Learned estimates of DFT results for known or invented materials (not calculations).

[ML-r2SCAN+U] CoPtSbO₆ (space group P4₂nm): hole density of states mass = 6.4 m_e
[ML-r2SCAN+U] PrTi₂O₆ (space group C2/m): hole density of states mass = 4.9 m_e
[ML-r2SCAN+U+rVV10] Na₄RhI₆F (space group F-43m): hole density of states mass = 6.6 m_e
[ML-DFT-r2SCAN] CuSmSnS₄ (space group Imma): hole density of states mass = 2.18 m_e
[ML-DFT-r2SCAN] Ag2CuAlF7 (space group Imma): hole density of states mass = 13.1 m_e
[ML-r2SCAN+rVV10] Rb₂Cd(CO₃)₂ (space group R-3m): hole density of states mass = 4.9 m_e
[ML-r2SCAN+rVV10] Pb3Se2F2 (space group C2/m): hole density of states mass = 1.00 m_e
[ML-DFT-r2SCAN] MgAsTe (space group Pnma): hole density of states mass = 1.29 m_e
[ML-r2SCAN+rVV10] SeCaS₂ (space group P-6m2): hole density of states mass = 1.38 m_e
[ML-r2SCAN+U] BaMnNpO₅ (space group P-1): hole density of states mass = 4.0 m_e
[ML-r2SCAN+U] LiNi₂Fe₃O₄(BO₃)₂ (space group Pbam): hole density of states mass = 4.9 m_e
[ML-r2SCAN+rVV10] RbYBr₄ (space group C2/c): hole density of states mass = 5.3 m_e
[ML-r2SCAN+rVV10] BaLaAgTe₂S (space group Cmcm): hole density of states mass = 0.89 m_e
[ML-DFT-r2SCAN] Cs2SrP4O12 (space group I-4): hole density of states mass = 22.0 m_e
[ML-DFT-r2SCAN] VAgGeBS5 (space group P3): hole density of states mass = 5.5 m_e
[ML-r2SCAN+rVV10] C₁₂H₁₉CuO₆ (space group P2₁): hole density of states mass = 11.6 m_e
[ML-r2SCAN+U] Cs₂MnF₆ (space group R-3m): hole density of states mass = 19.7 m_e
[ML-DFT-r2SCAN] RhPd(SO₄)₂ (space group C2/m): hole density of states mass = 6.0 m_e
[ML-r2SCAN+U] Mn₃AlCoF₁₂ (space group C2): hole density of states mass = 7.4 m_e
[ML-r2SCAN+rVV10] ZnRu(NH₃)₄(NO)(OH)Br₄ (space group Cmc2₁): hole density of states mass = 13.4 m_e
[ML-r2SCAN+rVV10] CuPd(CN)₄ (space group Cmcm): hole density of states mass = 7.1 m_e
[ML-r2SCAN+rVV10] NbTlCl₆ (space group C2): hole density of states mass = 2.63 m_e
[ML-DFT-r2SCAN] RbSb2O4(PO4) (space group C2/c): hole density of states mass = 12.2 m_e
[ML-r2SCAN+rVV10] Ag3TaSe3S (space group R3m): hole density of states mass = 1.26 m_e
[ML-r2SCAN+rVV10] SrB₂S₆ (space group Cmce): hole density of states mass = 1.39 m_e
[ML-DFT-r2SCAN] Bi₂(TeO₃)₃ (space group P6₃/m): hole density of states mass = 7.1 m_e
[ML-r2SCAN+rVV10] CsBaI₃ (space group Cmcm): hole density of states mass = 3.00 m_e
[ML-r2SCAN+U] K3Y2Ta9Tl4F36 (space group R-3m): hole density of states mass = 10.5 m_e
[ML-HSE06 + spin-orbit coupling] CsF (space group Pm-3m): hole density of states mass = 10.0 m_e
[ML-r2SCAN+U] CdMn3(CO3)4 (space group R32): hole density of states mass = 8.0 m_e
[ML-r2SCAN+rVV10] K₂ZrO₂Cl₄ (space group C2/m): hole density of states mass = 8.3 m_e
[ML-r2SCAN+rVV10] Mg₃Te₂Se (space group Immm): hole density of states mass = 1.38 m_e